ML estimates (not calculations).

ML-DFT (r2SCAN) gives neutral V_Ni in Tm₂Ni₁₂P₇ (space group P6̄, No. 174) (μ_Ni at the Ni-rich limit) a formation energy of 0.6 eV.
ML-r²SCAN+rVV10 predicts that neutral V_Ag in Ag₂BeSiTe₄ (space group I4̄, No. 82) (μ_Ag at the Ag-rich limit) has a formation energy of 0.4 eV.
ML-DFT (r2SCAN) predicts that a neutral Ag vacancy in Cs5AgAs2 (space group P63/mmc) (Ag-rich) has a formation energy of 1.1 eV.
ML-DFT (r2SCAN) gives neutral V_Zn in Ba₂Mn₃Zn₃₁Ni₁₄ (space group Cmcm, No. 63) (μ_Zn at the Zn-rich limit) a formation energy of 0.9 eV.
ML-r²SCAN+rVV10 gives neutral V_Li in lithium aluminum selenide (LiAlSe₂) (space group I4̄2d, No. 122) (μ_Li at the Li-rich limit) a formation energy of 3.6 eV.
ML-DFT (r2SCAN) gives neutral V_Fe in iron mononitride (FeN) (space group F4̄3m, No. 216) (μ_Fe at the Fe-rich limit) a formation energy of 3.9 eV.
ML-r²SCAN+rVV10 gives neutral V_Te in HfTi₂Si₃Te₃ (space group Cmcm, No. 63) (μ_Te at the Te-rich limit) a formation energy of 2.5 eV.
ML-DFT (r2SCAN) gives neutral V_P in silicon phosphide (SiP) (space group P6₃/mmc, No. 194) (μ_P at the P-rich limit) a formation energy of 3.3 eV.